Estimates, from a fitted model

Table. ML-estimated electrical resistivity [μΩ·cm].
La₀.₆₇Lu₀.₃₃As | 214
Sn2Ge | 30.3
tetragonal CeGe₃Pt₃ (I4/mmm) | 68
hexagonal BaEuTe (P6₃/mmc) | 218
Sm₂YSi₂ | 99
CePtIn₃.₂₂Zn₀.₇₈ | 37.3
Sn₀.₇₉₉Ge₀.₀₅₁Bi₀.₀₃₅Sb₀.₁₂Pt | 49.1
LaNi₂B₂Ru | 62
MgBi | 51
LiLa₂Si₂Pb₄ | 57
ErHf₆B₂IrRh₁₂ | 79